Values estimated by a neural network (not calculations)

With ML-HSE, we obtain for the (111) surface of SrBeTl10Te4I6 in I4/mcm (from the bulk band edges) a VBM depth below vacuum of 4.82 eV.

Calculations on the (101) surface of scandium germanide Sc2Ge3 in Immm with ML-r²SCAN yield a surface energy γ of 0.91 J/m².

Calculations on Ga2 O9 Si1 Sn3 in P21/m with ML-r²SCAN+rVV10 yield a hole eff. mass of 2.18 m₀.

With ML-r²SCAN, we obtain for Ca4 Fe1 La2 O11 Os1 in P1 an elastic shear modulus of 64 GPa.

Calculations on the interface of In0.0625Al0.625Ga0.3125N with InxAl1−xN (x = 0.1875), strained to AlN (0001) with ML-HSE06+SOC (remark: this method failed a lab check) yield a barrier height for electrons going from In0.0625Al0.625Ga0.3125N to In0.1875Al0.8125N of -0.30 eV.

Calculations on the olivine-type Mg2SiO4(100)/Ta(110) interface with ML-r²SCAN+rVV10 (remark: this method failed a lab check) yield a work of separation of 1.24 J/m².

With an ML model of a learned potential, we obtain for a-SiTaAlOxNy (Si:Ta:Al = 75:16:9, O:N = 67:33) a mass density (ρ) of 3.56 g/cm^3.

Calculations on As8 Ga1 Nb4 Pd4 Si7 in P4mm with ML-r²SCAN yield an intraband plasma frequency of 2.84 eV.

With an ML model of a dielectric-dependent hybrid+SOC, we obtain for CaSnO3/NaSbO3 on BaZrO3(001) (remark: this method failed a lab check) a barrier height for electrons going from CaSnO3 to NaSbO3 of -1.62 eV.

With ML-DD-RSH-CAM, we obtain for P on N's site in SrMg3TiN4 in I41/a (remark: further charges may be stable) a (+/0) defect level above the top of the valence band of 0.97 eV.

With ML-HSE, we obtain for the lanthanum magnesium tantalum oxide La3Mg2TaO9 in P21/c an estimated E_gap of 5.54 eV.

Calculations on Im-3m Na(110) on P63/mmc Ti3SiC2(10-12), fit 3 with ML-r²SCAN+rVV10 (remark: this method failed a lab check) yield a work of separation of 1.20 J/m².

With ML-r²SCAN, we obtain for the potassium yttrium nitride KYN3 in Pmmn an estimated E_gap of 0.00 eV.

Calculations on amorphous Ga0.6Ge0.4O1.7 in contact with 4H-SiC with ML-r²SCAN with hybrid band edges (remark: a learned potential made the glass; this method failed a lab check) yield a ΔE_c (barrier for electrons) of -0.64 eV.

Calculations on a-Sn0.44Si0.28Ge0.28O2 with ML-r²SCAN+rVV10 (remark: a learned potential made the glass) yield a mass density (ρ) of 4.54 g/cm^3.

With ML-r²SCAN+rVV10, we obtain for the (-111) surface of Tl4MnAs2S8 in P-1 (from the bulk band edges) a VBM depth below vacuum of 5.17 eV.